{"compound": "amorphous Si52Ti48 oxide", "method": "ML-r2SCAN meta-GGA", "remark": "a learned potential made the glass", "predicted bandgap with tail states [eV]": 3.21}
{"compound": "amorphous Si59Al22Mg19 oxide", "method": "ML-HSE06 hybrid DFT", "remark": "a learned potential made the glass", "predicted bandgap with tail states [eV]": 5.59}
{"compound": "non-crystalline 57.1SiO2-27.9Al2O3-15Ta2O5 (mol%)", "method": "ML-r2SCAN meta-GGA", "remark": "a learned potential made the glass", "predicted bandgap with tail states [eV]": 3.81}
{"compound": "non-crystalline 72.6SiO2-27.4La2O3 (mol%)", "method": "ML-r2SCAN meta-GGA", "remark": "a learned potential made the glass", "predicted bandgap with tail states [eV]": 4.57}
{"compound": "non-crystalline Si0.82Al0.1Ti0.08O1.037N0.609", "method": "ML-HSE06 hybrid DFT", "remark": "a learned potential made the glass", "predicted bandgap with tail states [eV]": 3.22}
{"compound": "non-crystalline 58.3TiO2-14.3Al2O3-27.4SiO2 (mol%)", "method": "ML-r2SCAN meta-GGA", "remark": "a learned potential made the glass", "predicted bandgap with tail states [eV]": 2.95}
{"compound": "amorphous Sc86As14 oxynitride with 19% N", "method": "ML-HSE06 hybrid DFT", "remark": "a learned potential made the glass", "predicted bandgap with tail states [eV]": 3.88}
{"compound": "non-crystalline As24Se63S13", "method": "ML-HSE06 hybrid DFT", "remark": "a learned potential made the glass", "predicted bandgap without tail states [eV]": 2.23}
{"compound": "non-crystalline Si0.66Ti0.34O1.172N0.552", "method": "ML-r2SCAN meta-GGA", "remark": "a learned potential made the glass", "predicted bandgap with tail states [eV]": 1.98}
{"compound": "non-crystalline Ga11Ge12As20Se57", "method": "ML-r²SCAN+D3", "remark": "a learned potential made the glass", "predicted bandgap without tail states [eV]": 1.67}
{"compound": "amorphous Si45Y30Ta25 oxide", "method": "ML-HSE06 hybrid DFT", "remark": "a learned potential made the glass", "predicted bandgap with tail states [eV]": 5.21}
{"compound": "amorphous Mg57Si43 oxynitride with 14% N", "method": "ML-HSE06 hybrid DFT", "remark": "a learned potential made the glass", "predicted bandgap with tail states [eV]": 4.38}
{"compound": "amorphous Si53Ta47 oxide", "method": "ML-r2SCAN meta-GGA", "remark": "a learned potential made the glass", "predicted bandgap with tail states [eV]": 4.01}
{"compound": "non-crystalline Si0.86Sc0.14O1.356N0.383", "method": "ML-r2SCAN meta-GGA", "remark": "a learned potential made the glass", "predicted bandgap with tail states [eV]": 3.40}
{"compound": "amorphous Al71Y20Si9 oxide", "method": "ML-HSE06 hybrid DFT", "remark": "a learned potential made the glass", "predicted bandgap with tail states [eV]": 5.34}
{"compound": "non-crystalline Si0.41La0.4Ta0.19O1.111N0.523", "method": "ML-HSE06 hybrid DFT", "remark": "a learned potential made the glass", "predicted bandgap with tail states [eV]": 3.93}
{"compound": "non-crystalline As61Se39", "method": "ML-HSE06 hybrid DFT", "remark": "a learned potential made the glass", "predicted bandgap without tail states [eV]": 1.95}
{"compound": "non-crystalline 62.7TeO2-20.5Ta2O5-16.9MgO (mol%)", "method": "ML-r2SCAN meta-GGA", "remark": "a learned potential made the glass", "predicted bandgap with tail states [eV]": 2.81}
{"compound": "non-crystalline 74.2SiO2-17.6Al2O3-8.2Y2O3 (mol%)", "method": "ML-HSE06 hybrid DFT", "remark": "a learned potential made the glass", "predicted bandgap with tail states [eV]": 5.80}
{"compound": "a-Si₃₁.₆La₃.₁O₆₀.₁N₅.₂", "method": "ML-HSE06 hybrid DFT", "remark": "a learned potential made the glass", "predicted bandgap with tail states [eV]": 5.06}
{"compound": "non-crystalline 37.9La2O3-52.4SiO2-9.7TiO2 (mol%)", "method": "ML-r2SCAN meta-GGA", "remark": "a learned potential made the glass", "predicted bandgap with tail states [eV]": 3.93}
{"compound": "amorphous Si31As8Ga5Se40Te16", "method": "ML-r²SCAN+D3", "remark": "a learned potential made the glass", "predicted bandgap without tail states [eV]": 1.79}
{"compound": "non-crystalline Al8Te31S61", "method": "ML-HSE06 hybrid DFT", "remark": "a learned potential made the glass", "predicted bandgap without tail states [eV]": 1.70}
{"compound": "non-crystalline GaO0.947N0.368", "method": "ML-r2SCAN meta-GGA", "remark": "a learned potential made the glass", "predicted bandgap with tail states [eV]": 2.39}